Rough figures, taken from calculations and perturbed at random.

For the silicon–vacancy complex (Si<sub>Al</sub>–Va<sub>Al</sub>) in theta-aluminum(III) oxide (remark: the host may rearrange around Si_Al–v_Al(-1)), the charge-state transition level (-/2-) referenced to the VBM expected from approximate DFT-r2SCAN is about 1.00 eV.
The short answer is that the approximate DFT-r2SCAN E(solute at interface) − E(solute in bulk GaAs) for Te in place of As at the interface of AlAs on GaAs(001) (0.78×10¹⁴ per cm²) is -0.1 eV.
The valence band lineup (MoO<sub>3</sub> measured from HfS<sub>2</sub>) that approximate r2SCAN+rVV10 with HSE06 band edges assigns to HfS2 on MoO3 (remark: unreliable, as it has next to no gap; this method failed a lab check: barrier for holes) is -2.63 eV.
We consider Mo Σ5(310) GB + O_i (site 1) + O_i (site 2), for which the approximate r2SCAN (Ansatz, relaxing) energy of segregation per defect is -2.27 eV.
Note that the approximate DFT-HSE06 charge-state transition level (+/0) referenced to the VBM for N on O's site next to a vacancy of O in monoclinic HfO2 (P21/c) is about 4.78 eV.
For Li migration by the interstitial mechanism in ZrSiO4 (I41/amd, zircon-type, charge +1), approximate DFT-HSE06 gives the migration energy barrier along the [0 0 1] direction as 0.4 eV.
Result for Mo Σ3(111) with C_i at GB site 1, approximate LDA (VASP, on a learned potential's structure, mesh ang: 32) level, energy of segregation per defect: -2.18 eV.
We report the approximate DFT-r2SCAN activation energy of the diffusion coefficient for Nb migration by the vacancy mechanism in Ru (P63/mmc, hcp, on Ru's site, paired with a vacancy of Ru) as 5.46 eV.
For a rhombohedral NaTlO<sub>2</sub>(10-11)/orthorhombic SiSe<sub>2</sub>(100) stack, the approximate r2SCAN+rVV10 interfacial work of separation is about 0.13 J m⁻².
